Estimates, from a fitted model

For each compound: ML-estimated dielectric constant; ML-estimated band gap [eV]; ML-estimated enthalpy of formation from the elements [eV atom⁻¹]; ML-estimated melting point [K]
Ba1.92Nd0.036La0.004Ce0.04MgGe2O7 (P-421m), 8.7 5.2 -2.74 1777
NaAl(SiTe₃)₂, 12.1 1.6 -0.46 838
Sr₃LaRhO₆, 14.6 2.4 -2.82 2080
MnSbO3, 17.7 2.5 -1.79 1478
SI, 6.1 2.3 0.05 350
tetragonal Fe₀.₃Co₀.₇Sb₂O₄ (P4₂/mbc), 11.8 2.1 -1.44 1084
Sr₂MnRu₂O₇, 19.2 0.53 -2.09 1611
rhombohedral Ca₂PrPO₆ (R3̄), 15.6 5.7 -3.39 2010
AsBCr₂O₇, 8.1 3.0 -2.15 1643
LaNdO₃, 28.7 5.1 -3.74 2478
rhombohedral ScI₃ (R3̄), 7.5 2.7 -1.40 1020
Y₀.₆₇VBi₀.₃₃O₄, 20.8 2.8 -2.75 1641
NdFeSi2O7, 11.9 2.7 -3.01 1648
HTl, 19.4 2.1 0.23 379
NdCd₄Gd₃O₁₀, 19.1 3.5 -2.67 1834
ZnHS₂, 7.4 3.6 -0.59 843